Learned estimates of DFT results for real and hypothetical materials

ML-r2SCAN+rVV10 run on orthorhombic Ba8LaTe3Se5 in #18 finished: C11 = 65 GPa
ML-r2SCAN meta-GGA run on orthorhombic YYbS3 in #63 finished: C11 = 134 GPa
ML-r2SCAN+rVV10 run on YPS4 in I41/acd finished: C11 = 71 GPa
ML-r2SCAN meta-GGA run on Ca2MgSi4NiIr2 in P4/nmm finished: C11 = 185 GPa
ML-r2SCAN meta-GGA run on LaScAu in P4/nmm finished: C11 = 93 GPa
ML-r2SCAN meta-GGA run on Ga15TcON15 in Cm finished: C11 = 323 GPa
ML-r2SCAN meta-GGA run on La12Ga3Bi in P4/mmm finished: C11 = 61 GPa
ML-r2SCAN meta-GGA run on HgHfF6 in Fm-3m finished: C11 = 174 GPa
ML-r2SCAN meta-GGA run on YNi2 in P6/mmm finished: C11 = 185 GPa
ML-r2SCAN+rVV10 run on monoclinic Sr7Bi2S10 in #5 finished: C11 = 90 GPa
ML-r2SCAN+rVV10 run on monoclinic Mn3FeSb3Te9Rh2 in #12 finished: C11 = 97 GPa
ML-r2SCAN meta-GGA run on Zr5VAs2 in I4/mcm finished: C11 = 213 GPa
ML-r2SCAN meta-GGA run on rhombohedral Sr3SeO6 in #148 finished: C11 = 169 GPa
ML-r2SCAN meta-GGA run on monoclinic ZrHf2O6 in #15 finished: C11 = 331 GPa
ML-r2SCAN meta-GGA run on tetragonal Ti8AgIn2 in #123 finished: C11 = 154 GPa
ML-r2SCAN and HSE06 run on hexagonal Nd4FeOSe6 in #186 finished: C11 = 106 GPa